| Crystal | Space group | Theory | Remark | Result |
|---|---|---|---|---|
| monoclinic B5H3CdN5Si2 | P21/c, No. 14 | ML-r2SCAN+rVV10 | - | rigidity modulus 24.3 GPa |
| tetragonal Tm2CdGa5 | P4/mmm, No. 123 | ML-r2SCAN meta-GGA | - | rigidity modulus 48.9 GPa |
| amorphous SiO2-Al2O3-MgO (26.6 mol% Al2O3 and 8.9 mol% MgO, balance SiO2) | - | ML-r2SCAN meta-GGA | a learned potential made the glass | formation energy E_f -2.99 eV atom⁻¹ |
| CaHfO3/YScO3 on SrZrO3(001) | - | an ML model of a dielectric-dependent hybrid + spin-orbit coupling | this method failed a lab check | hole barrier from CaHfO3 into YScO3 -0.59 eV |
| cubic AgRh2 | F-43m, No. 216 | ML-DFT (PBEsol) | - | predicted band gap E_g 0.00 eV |
| beryllium(0001) on a β-YF3-type yttrium fluoride (001) substrate | - | ML-r2SCAN+rVV10 with HSE06 band edges | - | electron barrier height 4.17 eV |
| Ho2CSe | P63/mmc | ML-r2SCAN+rVV10 | 4f levels left out | predicted band gap E_g 0.03 eV |
| arsenic telluride (100)/bismuth phosphate (10-10) stack | - | ML-r2SCAN+rVV10 with HSE06 band edges | - | hole barrier from As2Te3 into BiPO4 3.46 eV |